Surrogate-model predictions

Calculations on P42/nmc ZrO2(001) on R-3m B(01-12) with ML-r2SCAN+rVV10 yield a W<sub>sep</sub> of 3.1 J/m2.
Calculations on Ce(111) on ZnWO4(010) (wolframite structure) with ML-r2SCAN+rVV10 (remark: this method failed a lab check: a work of adhesion's change between two substrates) yield a W<sub>sep</sub> of 2.04 J/m2.
With ML-r2SCAN+rVV10, we obtain for NbIr(100) on top of YGe<sub>3</sub>(001) a W<sub>sep</sub> of 3.66 J/m2.
Calculations on Ag(100) on top of CoSi<sub>2</sub>(111) with ML-r2SCAN+rVV10 yield a W<sub>sep</sub> of 2.19 J/m2.
Calculations on P-6m2 TaN(10-10) on P42/mnm GeO2(100) with ML-r2SCAN+rVV10 (remark: this method failed a lab check: work of separation) yield a W<sub>sep</sub> of 1.24 J/m2.
With ML-r2SCAN+rVV10, we obtain for V<sub>2</sub>C(111) on top of Pt<sub>2</sub>Ge(10-11) a W<sub>sep</sub> of 4.33 J/m2.
With ML-r2SCAN+rVV10, we obtain for Pnma MoGe2(001) on P42/nmc ZrO2(101) (remark: this method failed a lab check: work of separation) a W<sub>sep</sub> of 1.81 J/m2.
Calculations on Zr<sub>2</sub>Si(001) on top of WC(10-10) with ML-r2SCAN+rVV10 yield a W<sub>sep</sub> of 5.14 J/m2.
Calculations on P6/mmm LaZn5(10-10) on Pm-3m NdCd(100) with ML-r2SCAN+rVV10 yield a W<sub>sep</sub> of 2.48 J/m2.
Calculations on CsHgF<sub>3</sub>(100) on top of SrSe(100) with ML-r2SCAN+rVV10 yield a W<sub>sep</sub> of 1.41 J/m2.
With ML-r2SCAN+rVV10, we obtain for IrF<sub>3</sub>(01-12) on top of LiZnN(110) a W<sub>sep</sub> of 1.85 J/m2.
With ML-r2SCAN+rVV10, we obtain for I4/mmm Gd2BiO2(103) on Pnma MoO3(100) (remark: this method failed a lab check: work of separation) a W<sub>sep</sub> of 1.6 J/m2.
Calculations on NbAs(001) on top of Lu<sub>2</sub>Sn<sub>2</sub>O<sub>7</sub>(110) with ML-r2SCAN+rVV10 (remark: this method failed a lab check: work of separation) yield a W<sub>sep</sub> of 2.12 J/m2.
Calculations on Ni<sub>2</sub>Ge(100) on top of Nb<sub>3</sub>Au(100) with ML-r2SCAN+rVV10 yield a W<sub>sep</sub> of 3.89 J/m2.
Calculations on Fd-3m ZnAl2O4(111) on R3m MoS2(0001) with ML-r2SCAN+rVV10 yield a W<sub>sep</sub> of 1.01 J/m2.
With ML-r2SCAN+rVV10, we obtain for Sr(111) in contact with MgCO<sub>3</sub>(10−14) (remark: this method failed a lab check: a work of adhesion's change between two substrates) a W<sub>sep</sub> of 0.57 J/m2.
Calculations on cubic SrZrO<sub>3</sub>(110) on top of hexagonal CdS(11-20) with ML-r2SCAN+rVV10 yield a W<sub>sep</sub> of 0.69 J/m2.
With ML-r2SCAN+rVV10, we obtain for V<sub>2</sub>GaC(0001) on top of AlAs(110) (remark: this method failed a lab check: work of separation) a W<sub>sep</sub> of 2.89 J/m2.
With ML-r2SCAN+rVV10, we obtain for Ni<sub>3</sub>Sn<sub>4</sub>(100) on top of NdSe(100) a W<sub>sep</sub> of 1.95 J/m2.
With ML-r2SCAN+rVV10, we obtain for W(110) on MgAl2O4(001) (spinel structure) (remark: this method failed a lab check: a work of adhesion's change between two substrates) a W<sub>sep</sub> of 1.15 J/m2.
Calculations on YPd<sub>3</sub>(110) on top of Ta<sub>5</sub>Si<sub>3</sub>(110) with ML-r2SCAN+rVV10 yield a W<sub>sep</sub> of 4 J/m2.
With ML-r2SCAN+rVV10, we obtain for Cu<sub>2</sub>SnTe<sub>3</sub>(101) on top of GaS(0001) (remark: this method failed a lab check: work of separation) a W<sub>sep</sub> of 0.25 J/m2.
Calculations on hexagonal C(0001) on top of Mo(111) with ML-r2SCAN+rVV10 yield a W<sub>sep</sub> of 1.1 J/m2.
Calculations on YGa<sub>2</sub>(11-20) on top of Mo<sub>3</sub>Ge(111) with ML-r2SCAN+rVV10 yield a W<sub>sep</sub> of 3.66 J/m2.
Calculations on Fm-3m PrH2(111) on Pnma ZrPtGe(101) with ML-r2SCAN+rVV10 yield a W<sub>sep</sub> of 2.13 J/m2.
With ML-r2SCAN+rVV10, we obtain for NiAs(10-11) on top of CuGaS<sub>2</sub>(101) (remark: this method failed a lab check: work of separation) a W<sub>sep</sub> of 1.26 J/m2.
Calculations on TaSi<sub>2</sub>(10-11) on top of Ta<sub>5</sub>Si<sub>3</sub>(110) with ML-r2SCAN+rVV10 yield a W<sub>sep</sub> of 4.4 J/m2.
Calculations on Pb(110) on top of CuAl(11-2) with ML-r2SCAN+rVV10 yield a W<sub>sep</sub> of 1.73 J/m2.
With ML-r2SCAN+rVV10, we obtain for Al(100) on top of CuInSe<sub>2</sub>(103) (remark: this method failed a lab check: work of separation) a W<sub>sep</sub> of 1.13 J/m2.
With ML-r2SCAN+rVV10, we obtain for P-3m1 SrMg2Sb2(0001) on R3m KNO3(11-20) a W<sub>sep</sub> of 0.57 J/m2.
With ML-r2SCAN+rVV10, we obtain for Ba(110) on Si-ended Mo5Si3(110) (W5Si3 structure) (remark: this method has passed no lab check, and failed one on pairs that react) a W<sub>sep</sub> of 1.9 J/m2.
Calculations on Fe(110) on top of ZnGeAs<sub>2</sub>(100) with ML-r2SCAN+rVV10 (remark: this method failed a lab check: work of separation) yield a W<sub>sep</sub> of 2.56 J/m2.